Neural-network predictions for real and hypothetical materials (not simulated directly).

Crystal	Space group	Case	Method	Remark	Result
CrIn2Sn4	R-3m	-	ML-DFT (r2SCAN)	-	optical absorption per unit volume of a small spherical particle in water between 700 and 1350 nm 2.3 μm²/μm³
CaPd3Sb2	Cmcm	-	ML-DFT (r2SCAN)	-	reflectivity (450 nm) 42 %
RhCa2Ge6	P-3m1	-	ML-DFT (r2SCAN)	-	hyperbolic bandwidth 0.00 eV
TiInSbO6	P-31c	at 300 K	ML-DFT (r2SCAN)	-	phonon thermal diffusivity 3.7 mm²/s
Zn4Pt3ZrY2	P-4m2	-	ML-DFT (r2SCAN)	-	B/G ratio 4.6
Fe2SnTe2	P63/mmc	-	ML-r2SCAN+rVV10	-	product of bulk resistivity and mean free path (ρ_0λ) along the optimal axis 18 ×10⁻¹⁶ Ω m²
AgYOSe	Pcca	-	ML-DFT (r2SCAN)	-	r²SCAN bandgap excluding SOC 1.9 eV
ordered SrSe0.5S0.5	R-3m	-	ML-r2SCAN+rVV10	-	upper limit of the phonon spectrum 265 1/cm
potassium hexafluoroniobate	Immm	-	ML-hybrid DFT (HSE06)	-	estimated direct gap E_g^dir 7.6 eV
YSn3/gallium phosphide (001)	-	-	ML-r2SCAN with HSE06 band edges	this method failed a lab check	p-type barrier height 1.3 eV
W2Hf5	Immm	-	ML-DFT (r2SCAN)	-	plasmonic FOM (−Re ε/Im ε) at 633 nm 0.0
NbAgF6	R-3m	-	ML-r2SCAN shifted to the HSE06 gap	-	birefringence (λ = 589 nm) 0.024